Surrogate-model predictions for possibly hypothetical materials (not calculations):

ML-DD-RSH-CAM run on monoclinic SrInAg₄SF₇ in No. 14, V_S center (remark: further charges may be stable) finished: (+1/0) defect level above the top of the valence band = 1.74 eV